Neural-network predictions (not simulated directly)

CoRhSi [Cmcm] / ML-r2SCAN meta-GGA / states at Fermi level: 0.490 per eV per atom
SrLa2Ti3O10 [Cmcm] / ML-HSE06 hybrid DFT / reflectance below the gap: 0.137
Ca2CdP2 [Cmc21] / ML-r2SCAN+rVV10 and r2SCAN / hole polaron mass: 0.53 m_e
Ce2TeS2 [P-3m1] / ML-r2SCAN+rVV10 / distance to the next conduction band of its spin: 0.07 eV